InAlN (In fraction 0.25)/AlGaN (Al fraction 0.6875) grown on GaN(0001) was studied in ML-HSE06 with spin–orbit coupling (remark: this method failed a lab check), where its electron barrier from the first layer into the second equals 0.79 eV.
Within ML-HSE06 with spin–orbit coupling, In0.1875Al0.125Ga0.6875P/GaP grown on Al0.8125Ga0.1875Sb(001) (remark: this method failed a lab check) is found to have an electron barrier from the first layer into the second of -0.19 eV.
In0.3125Ga0.6875As/In0.0625Al0.3125Ga0.625As0.875P0.125 on InP(001) was studied in ML-HSE06 with spin–orbit coupling (remark: this method failed a lab check), where its electron barrier from the first layer into the second equals 0.50 eV.
Within ML-HSE06 with spin–orbit coupling, Hg0.25Zn0.75Se0.9375Te0.0625/InAlAs (In fraction 0.75) grown on InP(110) (remark: this method failed a lab check) is found to have an electron barrier from the first layer into the second of 0.18 eV.
Within ML-HSE06 with spin–orbit coupling, ZnSe0.3125Te0.6875/In0.3125Al0.125Ga0.5625As0.25Sb0.75 on InAs(001) (remark: this method failed a lab check) is found to have an electron barrier from the first layer into the second of -0.44 eV.
Within ML-HSE06 with spin–orbit coupling, In0.4375Al0.5625As0.875P0.125/In0.625Al0.3125Ga0.0625As on InP(001) (remark: this method failed a lab check) is found to have an electron barrier from the first layer into the second of -0.39 eV.
Within ML-HSE06 with spin–orbit coupling, Hg0.375Cd0.625S0.3125Te0.6875/ZnCdTe (Zn fraction 0.1875) grown on CdTe(001) (remark: this method failed a lab check) is found to have an electron barrier from the first layer into the second of 0.76 eV.
Within ML-HSE06 with spin–orbit coupling, AlGaAs (Al fraction 0.625)/InAlAs (In fraction 0.75) grown on GaAs(110) (remark: this method failed a lab check) is found to have an electron barrier from the first layer into the second of -0.56 eV.